HfS1.8Te0.2 -> ML-estimated band gap: 0.95 eV

LiCoPHO5 -> ML-estimated optical refractive index: 1.79